- rubidium chloride (100)/CuRhO2(10-14) heterostructure: ML-r2SCAN+rVV10 with HSE06 band edges ΔEv (RbCl relative to CuRhO2) -2.60 eV
- aluminum phosphate (10-10)/calcium chromate (101) heterostructure: ML-r2SCAN+rVV10 with HSE06 band edges ΔEv (AlPO4 relative to CaCrO4) -2.31 eV
- P21/m PbTi3O7(001) on P-3m1 La2O3(0001): ML-r2SCAN+rVV10 with HSE06 band edges ΔEv (PbTi3O7 relative to La2O3) 0.34 eV
- copper cadmium germanium selenide (001)/copper gallium diselenide (101) heterostructure: ML-r2SCAN+rVV10 with HSE06 band edges ΔEv (Cu2CdGeSe4 relative to CuGaSe2) 0.21 eV
- lithium cobalt oxide (10-14)/MgTe2O5(010) heterostructure: ML-r2SCAN+rVV10 with HSE06 band edges ΔEv (LiCoO2 relative to MgTe2O5) -0.52 eV
- silicon(110)/LiRhO2(0001) heterostructure: ML-r2SCAN+rVV10 with HSE06 band edges ΔEv (Si relative to LiRhO2) 0.87 eV
- magnesium chloride (0001)/magnesium germanide (111) heterostructure: ML-r2SCAN+rVV10 with HSE06 band edges ΔEv (MgCl2 relative to Mg2Ge) -6.11 eV
- KLaTe2(11-20)/AgCd2GaS4(110) heterostructure: ML-r2SCAN+rVV10 with HSE06 band edges ΔEv (KLaTe2 relative to AgCd2GaS4) 0.71 eV
- antimony telluride (0001)/germanium(111) heterostructure: ML-r2SCAN+rVV10 with HSE06 band edges ΔEv (Sb2Te3 relative to Ge) -0.17 eV
- silicon carbide (110) [F-43m]/calcium chromate (101) heterostructure: ML-r2SCAN+rVV10 with HSE06 band edges ΔEv (SiC relative to CaCrO4) 2.54 eV
- thorium diselenide (001)/RbNdO2(10-14) heterostructure: ML-r2SCAN+rVV10 with HSE06 band edges (remark: 4f levels left out) ΔEv (ThSe2 relative to RbNdO2) 1.96 eV
- Sr3As4(010)/lanthanum fluorosulfide (101) heterostructure, coincidence cell 3: ML-r2SCAN+rVV10 with HSE06 band edges ΔEv (Sr3As4 relative to LaSF) 1.94 eV